Estimated by a model fitted to DFT

surrogate r2SCAN+rVV10 run on tetragonal Ba2CaWO6(101) on top of rhombohedral InSe(0001) finished: work of separation W_sep = 0.38 J/m²
surrogate r2SCAN+rVV10 run on P63/mmc Re(10-10) on P213 RhSi(100) finished: work of separation W_sep = 3.89 J/m²